Output of a DFT surrogate for known or invented materials:

With ML-r2SCAN, we obtain for Zn8RhCa3 (R3m, #160) an interband part of Im ε(ω) at a photon energy of 0.5 eV of 83.
Calculations on CuZn2PdIr2Cr3 (Amm2, #38) with ML-r2SCAN yield an interband part of Im ε(ω) at a photon energy of 0.5 eV of 63.
With ML-r2SCAN, we obtain for Y7LaCa7Sr (P63mc, #186) an interband part of Im ε(ω) at a photon energy of 0.5 eV of 65.
With ML-r2SCAN, we obtain for Sn11CuLa (C2/m, #12) an interband part of Im ε(ω) at a photon energy of 0.5 eV of 173.
Calculations on Si8Mo3Rh2 (P21/m, #11) with ML-r2SCAN yield an interband part of Im ε(ω) at a photon energy of 0.5 eV of 16.
With ML-r2SCAN, we obtain for Nb7ScZr3ErSi5 (Cm, #8) an interband part of Im ε(ω) at a photon energy of 0.5 eV of 75.
With ML-r2SCAN, we obtain for ThMgSn (P-62m) an interband part of Im ε(ω) at a photon energy of 0.5 eV of 41.
With ML-r2SCAN, we obtain for NbRh5 (F-43m) an interband part of Im ε(ω) at a photon energy of 0.5 eV of 163.